Q: What does ML-HSE give for interstitial F in VOF3 (space group P21/c) (remark: further charges may be stable)?
A: The (0/-) CTL above the VBM is 3.30 eV.

Q: What does ML-r²SCAN with hybrid band edges give for a-Si0.5Ta0.5O1.93N0.21 deposited on 1L tungsten diselenide (remark: a learned potential made the glass; this method failed a lab check)?
A: The ΔE_c (Si0.5Ta0.5O1.93N0.21 relative to WSe2) is 0.51 eV.

Task: estimate the ML-r²SCAN+rVV10 result for FeB-structured titanium monosilicide (110) with a CuPd(110) overlayer (remark: this method failed a lab check).
Answer: interfacial cleavage energy 3.46 J m⁻²

Task: estimate the ML-r²SCAN result for the (20-1) surface of Ba3PdAs (space group P21/c).
Answer: workfunction 2.29 eV

Q: What does ML-r²SCAN+rVV10 give for dicobalt silicide (001) (Pnma) covered by bismuth germanate (110) (I-43d) (remark: this method failed a lab check)?
A: The work of separation (WoS) is 1.81 J m⁻².

Task: estimate the ML-r²SCAN result for the largely disordered AlIr–a-ZrO2 interface, interfacial oxygen 4.5 nm⁻² (remark: a learned potential made the glass).
Answer: work of separation W_sep without relaxation 4.39 J m⁻²

Task: estimate the ML-r²SCAN+rVV10 result for amorphous In–La–Ga–O (21.2 at.% In, 10.8 at.% La, 8 at.% Ga and 60 at.% O) (remark: a learned potential made the glass).
Answer: elastic modulus (E) 95 GPa

Task: estimate the ML-r²SCAN result for amorphous Si78Sc16Ta6 oxynitride with 29% N (remark: a learned potential made the glass).
Answer: formation energy E_f -2.40 eV atom⁻¹

Q: What does ML-r²SCAN+rVV10 with HSE06 band edges give for titanium dioxide (110) (brookite type) with a zinc(0001) overlayer?
A: The n-type Schottky barrier is 0.42 eV.

Q: What does ML-r²SCAN+rVV10 give for MgZn2S3 (space group No. 36)?
A: The ΔH_f is -1.19 eV atom⁻¹.

Q: What does ML-r²SCAN+rVV10 give for amorphous Si15Ga6Te57Se22 (remark: a learned potential made the glass)?
A: The mass density (ρ) is 4.77 g/cm3.

Q: What does ML-r²SCAN+rVV10 give for the (0001) face of CoSb2Te5 (space group No. 143)?
A: The surface energy σ is 0.18 J m⁻².

Q: What does ML-r²SCAN give for the (311) face of PrZrCrB6 (space group No. 55)?
A: The surface energy σ is 2.39 J m⁻².

Task: estimate the ML-r²SCAN result for dilute-limit Zr incorporation in Sn (space group No. 141).
Answer: solution enthalpy referenced to the pure solute element 0.24 eV

Q: What does ML-r²SCAN+rVV10 give for the vanadium diselenide–1L bismuth oxychloride interface?
A: The ideal work of separation (unrelaxed) is 0.23 J m⁻².

Q: What does ML-r²SCAN give for the crystalline Hf3TaN4–a-ZrO2 interface (remark: a learned potential made the glass; this method failed a lab check)?
A: The EWF is 4.08 eV.